Surrogate-model predictions

Formula	Theory	Remark	Result
tetragonal GeO2(110) on spinel ZnRh2O4(110)	estimated r²SCAN+rVV10	-	work of interfacial separation 1.93 J/m^2
hexagonal MoC(10-10) on FeB-type ZrGe(010)	estimated r²SCAN+rVV10	-	work of interfacial separation 3.55 J/m^2
AlB2-type ThNi2(0001) on body-centered cubic Na(100)	estimated r²SCAN+rVV10	-	work of interfacial separation 1.56 J/m^2
tetragonal CdGeAs2(100) on sulvanite-type Cu3TaTe4(100)	estimated r²SCAN+rVV10	-	work of interfacial separation 0.71 J/m^2
L12 ScRh3(110) on cubic BaMoO3(100)	estimated r²SCAN+rVV10	-	work of interfacial separation 2.86 J/m^2
cubic K2O(111) on orthorhombic Ag2GeS3(010)	estimated r²SCAN+rVV10	-	work of interfacial separation 0.48 J/m^2
Pm-3m ScAl3(100) on Fm-3m Co2FeSi(111)	estimated r²SCAN+rVV10	-	work of interfacial separation 4.65 J/m^2
cubic Mo3Si(110) on cubic LiI(110)	estimated r²SCAN+rVV10	this method failed a lab check: work of separation	work of interfacial separation 1.01 J/m^2
cubic Nb3Ge(111) on cubic RbI(100)	estimated r²SCAN+rVV10	this method failed a lab check: work of separation	work of interfacial separation 0.55 J/m^2
trigonal Ta2C(0001) on tetragonal Ta2Si(101)	estimated r²SCAN+rVV10	-	work of interfacial separation 4.82 J/m^2
Fm-3m Pd(111) on P4/nmm LaCuOSe(101)	estimated r²SCAN+rVV10	this method failed a lab check: work of separation	work of interfacial separation 1.74 J/m^2
interface between Cu3Au(111) and MnP-type PdSi(011)	estimated r²SCAN+rVV10	this method has passed no lab check, and failed one on pairs that react	work of separation (WoS) 2.66 J/m^2